Learned estimates of DFT results for possibly hypothetical materials (not calculations).

Li4ZnGa2(10-11) (R3m) / ML-DFT (r2SCAN) / surface energy σ 0.73 J/m2
Ag2Ta4O11(110) (C2/c) / ML-DFT (r2SCAN) / surface energy σ 1.09 J/m2